Estimated by a model fitted to DFT

[ML-predicted HSE06] rutile SnO2, Y substitutional on Sn adjacent to a Li substitutional on Sn (YSn–LiSn): pairing energy (Li_{Sn}^{3-} + Y_{Sn}^{-} → (Li_{Sn}-Y_{Sn})^{4-}, positive = bound) = -1 eV
[surrogate HSE06] zinc-blende BN, Al on B's site next to Zn on B's site: pairing energy (Al_{B}^{0} + Zn_{B}^{+} → (Al_{B}-Zn_{B})^{+}, positive = bound) = 0.11 eV
[ML-predicted HSE06] α-SnO (space group P4/nmm), Cd on Sn's site next to interstitial Cl (remark: shallow levels aren't counted): transition level ε(-/+) measured from the VBM = 0.19 eV
[ML-predicted HSE06] sapphire (Al2O3), Ni interstitial adjacent to an As substitutional on O (Ni_{i}–As_{O}) (remark: shallow levels aren't counted): transition level ε(+/2+) measured from the VBM = 2.56 eV
[ML-estimated HSE06] wurtzite GaN (space group P63mc, hexagonal), B substitutional on Ga adjacent to a B substitutional on Ga (BGa–BGa): pairing energy (B_{Ga}^{0} + B_{Ga}^{+} → (B_{Ga}-B_{Ga})^{+}, positive = bound) = 0.51 eV
[ML-predicted HSE06] baddeleyite-type HfO2, W substitutional on Hf adjacent to a Ti substitutional on Hf (WHf–TiHf): pairing energy (Ti_{Hf}^{-} + W_{Hf}^{-} → (Ti_{Hf}-W_{Hf})^{2-}, positive = bound) = -0.13 eV
[surrogate HSE06] C (space group Fd-3m, cubic), Cl interstitial adjacent to B on a lattice site (Cl_{i}–B_{C}): pairing energy (B_{C}^{-} + Cl_{i}^{+} + h⁺ → (B_{C}-Cl_{i})^{+}, positive = bound) = 2.04 eV
[ML-HSE06] Hf1 O4 Zr1 (space group Pc, monoclinic), Te substitutional on O adjacent to a Cu substitutional on Zr (TeO–CuZr), chemically ordered alloy: pairing energy (Cu_{Zr}^{3-} + Te_{O}^{0} → (Cu_{Zr}-Te_{O})^{3-}, positive = bound) = 1.37 eV
[ML-HSE06] α-quartz SiO2 (space group P3221, trigonal), H interstitial adjacent to a Cr interstitial (H_{i}–Cr_{i}) (remark: shallow levels aren't counted): transition level ε(+/2+) measured from the VBM = 2.13 eV
[ML-predicted HSE06] tungstenite (WS2) (space group P63/mmc, hexagonal), Zn substitutional on W adjacent to a C substitutional on W (ZnW–CW) (remark: shallow levels aren't counted): transition level ε(2-/-) measured from the VBM = 0.61 eV
[ML-estimated HSE06] monoclinic ZrO2 (space group P21/c, monoclinic), Li substitutional on Zr adjacent to a Ge substitutional on Zr (LiZr–GeZr): pairing energy (EF at the CBM, positive = bound) = -0.63 eV
[ML-estimated HSE06] c-In2O3, Na interstitial adjacent to a Br substitutional on O (Na_{i}–Br_{O}): pairing energy (EF at the CBM, positive = bound) = -0.23 eV
[surrogate HSE06] B1 MgO, Ga substitutional on Mg adjacent to a C substitutional on O (GaMg–CO): pairing energy (C_{O}^{4+} + Ga_{Mg}^{+} → (C_{O}-Ga_{Mg})^{5+}, positive = bound) = -1.01 eV
[estimated HSE06] diamond-cubic Ge, Na interstitial adjacent to a N interstitial (Na_{i}–N_{i}): pairing energy (neutral pair from neutral constituents, positive = bound) = 1.15 eV
[estimated HSE06] zinc blende GaAs (space group F-43m, cubic), Ni interstitial adjacent to a Ta substitutional on Ga (Ni_{i}–Ta_{Ga}): pairing energy (Ta_{Ga}^{+} + Ni_{i}^{0} → (Ta_{Ga}-Ni_{i})^{+}, positive = bound) = 0.21 eV
[estimated HSE06] 4H-SiC (space group P63mc), Mo on C's site next to interstitial vanadium (V, which isn't a vacancy) (remark: shallow levels aren't counted): acceptor ionization energy (-/0) = 2.89 eV
[ML-predicted HSE06] beta-Si3N4, Si-site vacancy adjacent to a Nb substitutional on Si (VSi–NbSi) (remark: shallow levels aren't counted): acceptor ionization energy (-/0) = 1.14 eV
[surrogate HSE06] wurtzite BeO (space group P63mc, hexagonal), Te substitutional on O adjacent to a Li substitutional on Be (TeO–LiBe): pairing energy (Li_{Be}^{-} + Te_{O}^{+} → (Li_{Be}-Te_{O})^{0}, positive = bound) = 1.55 eV
[surrogate HSE06] cubic Y2O3, Ga substitutional on O adjacent to an As substitutional on O (GaO–AsO) (remark: shallow levels aren't counted): transition level ε(0/+) measured from the VBM = 3.03 eV
[ML-HSE06] zinc blende CdTe, Li interstitial adjacent to a C substitutional on Te (Li_{i}–C_{Te}): pairing energy (C_{Te}^{2-} + Li_{i}^{+} → (C_{Te}-Li_{i})^{-}, positive = bound) = 0.84 eV
[ML-HSE06] 2H-WSe2 (space group P63/mmc), Ge on W's site next to Ge on W's site: pairing energy (Ge_{W}^{0} + Ge_{W}^{0} → (Ge_{W}-Ge_{W})^{0}, positive = bound) = -0.05 eV
[ML-HSE06] beta-Ga2O3, O self-interstitial adjacent to a B substitutional on Ga (O_{i}–B_{Ga}) (remark: shallow levels aren't counted): transition level ε(+/2+) measured from the VBM = 0.6 eV
[ML-estimated HSE06] Si-I, F interstitial adjacent to a Be interstitial (F_{i}–Be_{i}): pairing energy (Be_{i}^{0} + F_{i}^{+} → (Be_{i}-F_{i})^{+}, positive = bound) = 1.23 eV
[ML-predicted HSE06] w-AlN, Zr substitutional on Al adjacent to a C substitutional on Al (ZrAl–CAl) (remark: shallow levels aren't counted): acceptor ionization energy (-/0) = 4.44 eV